{"compound": "Zn2P2Se6", "space_group": "No. 148", "method": "ML-r2SCAN and r2SCAN+rVV10", "lattice contribution to the static dielectric constant": 7.2}